Crystal & Symmetry & Theory & Cohesive energy with spin-orbit coupling [eV/atom] \\
\hline
Ba2CoMnO6 & Fm-3m & ML-r²SCAN & 5.01 \\
Ta5In & Cmmm & ML-r²SCAN & 6.61 \\
Sr3Ag4Sn7 & C2/m & ML-r²SCAN & 3.08 \\
Zn2Co9 & Pc & ML-r²SCAN & 4.03 \\
Ba7Zn11CoNi3 & Pmm2 & ML-r²SCAN & 2.34 \\
Cs4SCl2 & I-42d & ML-r²SCAN+rVV10 & 3.07 \\
Mg2CrPt9 & P4/mmm & ML-r²SCAN & 4.92 \\
KAu6Sb2 & P4/mmm & ML-r²SCAN & 3.14 \\